Estimates, from a fitted model

For each compound: ML-estimated bulk modulus B [GPa]; ML-estimated formation energy [eV/atom]
Sr3CoS5 is 51 -1.7
Cr2GeO4 is 133 -2.1
Tm2BiAsP2 is 70 -1.0
Mg0.9652Al0.102Si0.922Sn0.0097O2.974 is 149 -3.2
Cu1.84Bi0.16O is 98 -0.58
Pd2Sb2Au is 107 -0.35
Mg0.99Zn0.01F2 is 103 -3.9
Zr9GeS4O31 is 110 -2.9
Pd9Ge4 is 159 -0.53
ZnNi2O4 is 189 -1.3
Mg1.8Sn0.2MnO4 is 153 -2.6
AlGe3 is 68 -0.04
Mo(FeSb3)4 is 96 -0.08
Si7Pd12 is 172 -0.65
Sr2CoSe2Br2O6 is 40.5 -1.8
Co4P is 190 -0.27